formula, symmetry, functional, remark, result
CoNiIn2, "Fm-3m, no. 225", ML-r2SCAN, -, shear modulus G 57 GPa
Ca3Cu13Pd3Au3, R3m, ML-r2SCAN, -, predicted band gap 0.00 eV
melt-quenched amorphous 61.1SiO2·18.1Li2O·13.9Al2O3·6.9B2O3, -, ML-r2SCAN+rVV10, a learned potential made the glass, density (d) 2.36 g/cc
Nb2AlC/AlN (000-1) Schottky junction, -, ML-r2SCAN, -, interface energy per unit area 1.15 J/m^2